Q: What does ML-r²SCAN give for amorphous SiO2/HfO2 with an oxide layer of 75% Th and 25% Ho (remark: a learned potential made the glass; this method failed a lab check; the HfO2 is largely crystalline)?
A: The threshold shift is -0.36 V.

Q: What does ML-r²SCAN give for the a-SiO2/a-HfO2 interface with U–Zr oxide interlayer (cation ratio 75:25) (remark: a learned potential made the glass; this method failed a lab check; the HfO2 is largely crystalline)?
A: The threshold shift is -0.20 V.

Task: estimate the ML-r²SCAN result for the a-SiO2/a-HfO2 interface with Ce–Sr oxide interlayer (cation ratio 50:50) (remark: a learned potential made the glass; this method failed a lab check; the HfO2 is largely crystalline).
Answer: threshold shift -0.73 V

Task: estimate the ML-r²SCAN result for amorphous SiO2/HfO2 with an oxide layer of 75% Y and 25% Yb (remark: a learned potential made the glass; this method failed a lab check; the HfO2 is largely crystalline).
Answer: threshold shift -0.36 V

Q: What does ML-r²SCAN give for amorphous SiO2/HfO2 with an oxide layer of 50% Ag and 50% Sm, at 3.6×10¹⁴ cations/cm² (remark: a learned potential made the glass; this method failed a lab check; the HfO2 is largely crystalline)?
A: The threshold shift is -0.84 V.

Q: What does ML-r²SCAN give for amorphous SiO2/HfO2 with an oxide layer of Be, at 3.6×10¹⁴ cations/cm² (remark: a learned potential made the glass; this method failed a lab check; the HfO2 is largely crystalline)?
A: The threshold shift is 0.05 V.

Q: What does ML-r²SCAN give for the a-SiO2/a-HfO2 interface with Gd–Nb oxide interlayer (cation ratio 50:50) (remark: a learned potential made the glass; this method failed a lab check; the HfO2 is largely crystalline)?
A: The threshold shift is -0.21 V.

Q: What does ML-r²SCAN give for the a-SiO2/a-HfO2 interface with P–Ga oxide interlayer (cation ratio 75:25) (remark: a learned potential made the glass; this method failed a lab check; the HfO2 is largely crystalline)?
A: The threshold shift is -0.30 V.